We used a machine-learned model to estimate what the named method would give for every value below; these are not calculations or measurements. Some random noise has been added.

Estimated solute segregation energy (energy with the dopant at its preferred interface site less that with it in the semiconductor) for an extra Na atom between lattice sites at the W/Si(001) interface (remark: an idealized interface) (ML-r2SCAN): -1.36 eV.
What does ML-r2SCAN+rVV10 give for the separation energy per unit area (after relaxation, impurity kept on the side that minimizes the energy) of the Sn(100)/ε-TaN-type TaN(10-11) interface with 1.1e15 B atoms per square centimetre (remark: this method has passed no lab check, and failed one on pairs that react)? about 1.58 J/m2.
For a system consisting of one S atom in place of a host Si atom in the interfacial region of Pt2Ga3 (relaxed from COD 7221119)/Si(111) (remark: an idealized interface), the ML-r2SCAN segregation energy per dopant atom is -1.4 eV.
Next is Si substituting for Se adjacent to one Mn atom in place of a host Mo atom in monolayer MoSe2, where ML-HSE06 puts the defect binding energy (pair and separate parts all uncharged, positive means bound) at 1.19 eV.
Here the segregation energy for the amorphous ScTaO4/Si(001) interface with the Fe interstitial (remark: an idealized interface; a learned potential made the glass) is given by ML-r2SCAN as about 0.06 eV.
With the ML-HSE06 functional, the neutral-state binding energy for substitutional Sb on the Si site and substitutional Au on the Ge site on neighbouring sites in SiGe, ordered as zinc blende (the real alloy is random) works out to about 1.3 eV.
Going by ML-HSE06, the pair binding strength (energy by which the neutral pair lies below its separate neutral constituents) for a complex of an extra H atom between lattice sites and the Ga monovacancy at nearest-neighbour separation in GaSb (F-43m) should be about 2.1 eV.
ML-HSE06 | the 1NN complex of the Na_i defect with the Te-on-O substitution in rutile GeO2 (remark: all defects neutral) | defect-defect binding energy | -0.1 eV
Note on substitutional Re on the Zr site and Ga at a site normally held by Zr on neighbouring sites in ZrO2: neutral-state binding energy with ML-HSE06 is about 1.55 eV.
For an interstitial vanadium atom at the boundary between Si(111) and a film of Mo3Si (remark: an idealized interface), the dopant segregation energy at the ML-r2SCAN level of theory is -1.5 eV.
Q: What is the ML-r2SCAN+rVV10 film-substrate work of separation (including relaxation, with the impurity remaining on the surface where it is more stable) for TiN(001) on caesium chloride-type RuSi(110) with 5.6 Cl atoms per square nanometre where the two meet (remark: this method has passed no lab check, and failed one on pairs that react)? A: 0.9 J/m².
Within ML-HSE06, the trapping energy (energy released when the neutral cluster binds one more neutral interstitial) for interstitial Fe held at the vacancy-dopant cluster Bi3V in silicon comes to 1.1 eV.
Method: ML-r2SCAN; property: segregation energy per dopant atom; structure: an extra S atom between lattice sites at the buried interface of V3Sn-covered Si(110) (remark: an idealized interface); value: about -2.3 eV.
Note on an extra Ti atom between lattice sites and substitutional Mn on the La site in adjacent positions in the La2O3 lattice: pair stabilization energy (energy saved by combining two neutral defects into a neutral complex) with ML-HSE06 is 3.93 eV.
The ML-HSE06 functional places the defect binding energy (pair and separate parts all uncharged, positive means bound) for interstitial Mn in the first coordination shell of a single N interstitial in SiGe at 1.5 eV.
[ML-HSE06] The neutral-state binding energy for the 1NN complex of a single Re atom replacing Si with the Au_Si substitutional defect in SiGe is 0.8 eV.
